Machine-learning estimates, not calculations

ML-estimated HSE06 run on HfO2 (Pca21), tellurium in place of one oxygen atom beside niobium at a hafnium site (remark: shallow levels aren't counted) finished: +1/0 thermodynamic level (from VBM) = 3.83 eV
ML-predicted HSE06 run on GaP, substitutional Ta on the Ga sublattice diffusing with a Ga vacancy [-4], zinc-blende finished: migration energy = 2.29 eV
surrogate HSE06 run on InP (F-43m), Pt migration by the interstitial mechanism, zinc-blende, charge +2 finished: migration barrier = 1.1 eV
surrogate HSE06 run on β-Ga2O3 (C2/m), one Li atom in place of a host Ga atom with an extra O atom between lattice sites as its nearest neighbour finished: binding energy (positive if they attract) (Li_Ga(-2) + O_i(-2) → Li_Ga–O_i(-4)) = -1.02 eV